Approximate values: calculated results with some random noise added.

We report the approximate DFT-HSE06 relative energy (Si site in the 2nd atomic layer of Si0.5Ge0.5 vs. main interface site) for Mg in place of Ge or Si at the interface of Si0.5Ge0.5 on Si(001) (1.69×10¹⁴ per cm²) (remark: the alloy is an ordered stand-in) as about 0.00 eV.
According to approximate DFT-HSE06, the E_bind (positive = bound) for V_O′ + H_i′ -> (V_O-H_i)′′ for a vacancy of O next to interstitial H in hexagonal La2O3 (P-3m1) (remark: a level of v_O(-1) may be missing) equals about 0.42 eV.
The E_bind (positive = bound) for Si_Y• + Si_Y• -> (Si_Y-Si_Y)•• obtained with approximate PBE0 for a Si–Si defect pair (SiY–SiY) in cubic yttrium sesquioxide is 0.51 eV.
We report the approximate DFT-HSE06 E(impurity at interface) − E(impurity in bulk Si) for beryllium occupying Ge or Si lattice sites at the interface of Si0.5Ge0.5 on (001)-oriented silicon (areal density 1.69 × 10¹⁴ cm⁻²) (remark: the alloy is an ordered stand-in) as about -0.6 eV.
For the free energy of solute segregation to grain boundaries of K dissolved in Co at 400 K, approximate DFT-r2SCAN yields -3.00 eV.
For reference, the approximate DFT-r2SCAN most negative segregation energy for Te in Ta at 600 K is about -1.10 eV.
[approximate r2SCAN (VASP, on a learned potential's structure, cutoff ev: 450, mesh ang: 32)] The segregation energy normalized by the number of defects for a Σ5(310) grain boundary in Ir with substitutional Cl at the loose site is about -2.68 eV.
[approximate DFT-r2SCAN] The upper bound to the energy barrier for 2D migration in the (0 0 1) plane for Zr migration by the vacancy mechanism in Ga2O3 (C2/m, β-phase, on Ga's site, paired with a vacancy of Ga, charge -2) (remark: r2SCAN's barrier changed by -0.36 eV from the smaller supercell to the larger, so it may not be converged in the cell's size) is 2.77 eV.
For B migration by the interstitial mechanism in ZnO (P63mc, wurtzite, charge +3), we find the approximate DFT-r2SCAN migration energy barrier E_m parallel to the (0 0 1) plane to be 1.19 eV.
Method: approximate DFT-r2SCAN; property: impurity-induced band-offset change (Ge minus Si); structure: substitutional C on Ge or Si sites at the Ge/Si(110) interface (areal density 1.59 × 10¹⁴ cm⁻²); value: 0.0 eV.
The E(impurity at interface) − E(impurity in bulk Si) obtained with approximate DFT-r2SCAN for antimony occupying Ge or Si lattice sites at the interface of Si0.5Ge0.5 on (001)-oriented silicon (areal density 0.84 × 10¹⁴ cm⁻²) (remark: the alloy is an ordered stand-in) is about -0.01 eV.
The short answer is that the approximate DFT-HSE06 band offset CBM(In0.5Al0.5As) − CBM(In0.5Ga0.5As) for the interface of In0.5Al0.5As on In0.5Ga0.5As(001) is 0.57 eV.
If approximate HSE06+SOC is used for the AlAsSb (Sb fraction 0.4375)/Al0.75Ga0.25As0.625Sb0.375 interface grown on InP(001), the resulting band offset VBM(AlAs0.5625Sb0.4375) − VBM(Al0.75Ga0.25As0.625Sb0.375) is -0.10 eV.
In the case of migration of the Mn_Mo–V_Mo pair in molybdenum (Im-3m, cubic, bcc), the Arrhenius activation energy for diffusion from approximate DFT-r2SCAN is about 4.29 eV.
For a Si–vacancy defect pair (SiAl–VLa) in rhombohedral perovskite lanthanum aluminium oxide (remark: the host may rearrange around Si_Al–v_La(+1)), the E_bind (positive = bound) for Si_Al• + V_La× -> (Si_Al-V_La)• at the approximate PBE0 level of theory is about 0.0 eV.
Note on a C–Ta defect pair (CO–TaHf) in monoclinic hafnium(IV) oxide (P21/c, monoclinic): E_bind (positive = bound) for C_O••• + Ta_Hf• -> (C_O-Ta_Hf)•••• with approximate PBE0 is -0.4 eV.
Within approximate DFT-HSE06, the acceptor level (0/-1) below E_c for Fe on Ga's site next to Zn on Ga's site in wurtzite GaN (P63mc) comes to about 2.9 eV.
Evaluating the free energy of solute segregation to grain boundaries for Au dissolved in Ag at 750 K with approximate DFT-r2SCAN gives about 0.1 eV.
